Estimated by a model fitted to DFT

When the P-3m1 TiS2(0001)/P-3m1 SnSe2(0001) interface is calculated with surrogate r²SCAN+rVV10, the work of separation W_sep is 0.28 J m-2.

We ran surrogate r²SCAN+rVV10 on Ir(001)/TiSi2(111) (C49 type) (remark: this method has passed no lab check, and failed one on pairs that react) and found that its work of separation W_sep is 4.74 J m-2.

We ran surrogate r²SCAN+rVV10 on the Cmcm VB(001)/P6/mmm BaAg5(10-10) interface and found that its work of separation W_sep is 2.11 J m-2.

When R-3m PtTe(0001) on Fm-3m Pt(111) is calculated with surrogate r²SCAN+rVV10, the work of separation W_sep is 1.99 J m-2.